an ML model of the study of adsorption in HSE06 (starting from r2SCAN's structures) gives the (105) face of intermetallic Y3MgSn2 (space group P4/mmm) an energy of adsorption of OH from the Heyd–Scuseria–Ernzerhof (HSE06) functional of -2.48 eV.